Estimates for ideal, clean interfaces

ML-estimated r²SCAN+rVV10 predicts that BiTi8O7(010) (Cmmm) on Nb(100) (Im-3m) has a work of separation W_sep of 2.48 J/m^2.